Machine-learning estimates, not calculations

Calculations on Pd(111) on Mo2C(110) (ζ-Fe2N structure) with estimated r2SCAN+rVV10 (remark: this method has passed no lab check, and failed one on pairs that react) yield a work of separation of 4.21 J/m².
With estimated r2SCAN+rVV10, we obtain for Sm(0001) [P6₃/mmc] on ZnSe(110) [F4̄3m] (remark: this method failed a lab check: work of separation) a work of separation of 1.77 J/m².
Calculations on YSF(0001) [P6₃/mmc] on CdS(101̄0) [P6₃mc] with estimated r2SCAN+rVV10 yield a work of separation of 0.92 J/m².
Calculations on Al(111) [Fm3̄m] on TiW(100) [Fd3̄m] [bcc (100)] with estimated r2SCAN+rVV10 yield a work of separation of 3.65 J/m².
Calculations on Fm-3m Ac(111) on P-421c Pd4S(110) with estimated r2SCAN+rVV10 yield a work of separation of 3.81 J/m².
With estimated r2SCAN+rVV10, we obtain for Ni(110) [Fm3̄m] on RuIn₃(101) [P4₂/mnm] (remark: this method failed a lab check: work of separation) a work of separation of 3.1 J/m².
Calculations on TaN(112̄0) (ε-TaN structure) covered by Be(0001) with estimated r2SCAN+rVV10 (remark: this method has passed no lab check, and failed one on pairs that react) yield a work of separation of 1.95 J/m².
Calculations on Ta₂Se(001) [P4/nmm] on CaTiO₃(010) [Pnma] with estimated r2SCAN+rVV10 (remark: this method failed a lab check: work of separation) yield a work of separation of 0.44 J/m².